# Properties predicted by machine learning for possibly hypothetical materials (not first-principles results)

| compound | symmetry | system | method | remark | result |
|---|---|---|---|---|---|
| FH4CaCl3(010) | Pmc2_1, #26 | - | ML-r²SCAN | - | E_vac − E_VBM 8.0 eV |
| BaInPS4 | P1, #1 | - | ML-HSE06 | - | ε_∞ 5.2 |
| Zr3V2CrSi3 | Cmmm | - | ML-PBEsol | - | estimated E_gap 0.0 eV |
| tetragonal HfO2(101) covered by cubic RbCl(100) | - | - | ML-r²SCAN+rVV10 with HSE06 band edges | - | valence band offset (RbCl relative to HfO2) 0.1 eV |
| Al7Sr3(211) | Im-3m, #229 | - | ML-r²SCAN | - | work function Φ 3.1 eV |
| Zn8Fe3(113) | C2/m, #12 | - | ML-RPBE | - | energy of adsorption of CO (GGA-RPBE) -1.2 eV |
| Si3Ag2 | R-3 | - | ML-r²SCAN | - | bulk resistivity at room temperature 34 μΩ·cm |
| CrSmF6 | R-3, #148 | - | ML-r²SCAN+U | without LO-TO splitting | top zone-centre optical mode 624 cm-1 |
| amorphous FeCoBP (atomic ratio Fe:Co:B:P = 40:29:10:21) | - | - | ML-r²SCAN | a learned potential made the glass | mass per unit volume 7.2 g/cm^3 |
| Ba3Al2CuS8 | R3m, #160 | - | ML-r²SCAN | - | shear modulus μ 18 GPa |
| Sn2InTe3(110) | P4/mmm, #123 | - | ML-r²SCAN+rVV10 | - | surface formation energy 0.3 J/m^2 |
| Ti5AgIr2 | I4/mmm, #139 | - | ML-r²SCAN | - | compression modulus 166 GPa |
| monolayer MoSSe (S side down) on NbS2 | - | - | ML-r²SCAN+rVV10 with HSE06 band edges | this method failed a lab check | barrier height Φ_Bn 1.5 eV |
| Zn7Co3 | C2/m, #12 | - | ML-r²SCAN | - | compression modulus 127 GPa |
| Al3PtY10(121) | Immm, #71 | - | ML-r²SCAN | - | work function Φ 3.3 eV |
| Ti5As2(42-1) | C2/c, #15 | - | ML-r²SCAN | - | surface formation energy 1.8 J/m^2 |
| Li8Hg2Sn | R-3m | (0001) surface | ML-RPBE | - | energy of adsorption of CO (GGA-RPBE) -0.5 eV |
| amorphous NiFeB (atomic ratio Ni:Fe:B = 62:14:24) | - | - | ML-r²SCAN | a learned potential made the glass | formation energy per atom (E_form) -0.1 eV/atom |
| PuCdO3(0001) | R-3, #148 | - | ML-r²SCAN | - | surface formation energy 0.7 J/m^2 |
| Fm-3m YSe(100) on Pm-3m LaZn(110) | - | - | ML-r²SCAN+rVV10 | this method failed a lab check | work of interfacial separation 1.2 J/m^2 |
| In0.5Al0.125Ga0.375As0.6875P0.3125–InxAl1−xAs (x = 0.5) heterointerface on GaAs(001) | - | - | ML-HSE06 + spin-orbit coupling | this method failed a lab check | valence band offset (In0.5Al0.125Ga0.375As0.6875P0.3125 relative to In0.5Al0.5As) 0.0 eV |
| MnB on a Cd2SeTe(110) substrate | - | - | ML-r²SCAN with HSE06 band edges | this method failed a lab check | barrier height Φ_Bn -0.2 eV |
| AgMg(110)–LaScO3(100) interface | - | - | ML-r²SCAN+rVV10 | this method failed a lab check | work of separation (WoS) 1.2 J/m^2 |
| AlxGa1−xN (x = 0.5)–In0.0625Al0.1875Ga0.75N heterointerface on In0.3125Al0.6875N(0001) | - | - | ML-HSE06 + spin-orbit coupling | this method failed a lab check | valence band offset (Al0.5Ga0.5N relative to In0.0625Al0.1875Ga0.75N) -0.2 eV |